Machine-learning estimates, not calculations

surrogate r2SCAN+rVV10 run on P63/mmc hafnium (10-11) grown on I4/mcm ditantalum boride (101) finished: interface separation energy = 4.34 J m-2
surrogate r2SCAN+rVV10 run on R-3 chromium triiodide (0001) grown on R-3m RbTmO2 (0001) finished: interface separation energy = 0.28 J m-2
surrogate r2SCAN+rVV10 run on P4/mmm iron platinum (101) grown on I-42d copper aluminum ditelluride (110) (remark: this method failed a lab check: work of separation) finished: interface separation energy = 1.54 J m-2
surrogate r2SCAN+rVV10 run on Pnnm ruthenium diantimonide (110) grown on Pnma calcium stannate (001) finished: interface separation energy = 0.84 J m-2
surrogate r2SCAN+rVV10 run on Pbcn rhodium(III) sulfide (100) grown on Fm-3m nickel oxide (100) finished: interface separation energy = 0.98 J m-2
surrogate r2SCAN+rVV10 run on Pnma thorium diselenide (101) grown on I-42d silver indium selenide (110) finished: interface separation energy = 0.55 J m-2
surrogate r2SCAN+rVV10 run on P63/mmc TlInS2(0001) on C2221 Y3TaO7(110) finished: interface separation energy = 0.38 J m-2
surrogate r2SCAN+rVV10 run on Fm-3m VN(100) on Pmmn CuTe(001) finished: interface separation energy = 0.62 J m-2
surrogate r2SCAN+rVV10 run on Fm-3m PtSn2 (111) grown on Fm-3m platinum (111) finished: interface separation energy = 2.64 J m-2
surrogate r2SCAN+rVV10 run on I41/amd Mo2N(001) on Pbcn FeAl3Si2(001) finished: interface separation energy = 3.71 J m-2
surrogate r2SCAN+rVV10 run on Pm-3m SrMg(100) on Cmce LaOS(201) (remark: this method failed a lab check: work of separation) finished: interface separation energy = 2.23 J m-2
surrogate r2SCAN+rVV10 run on Pm-3m HfRu(110) on P-3m1 MgBr2(0001) (remark: this method failed a lab check: work of separation) finished: interface separation energy = 0.3 J m-2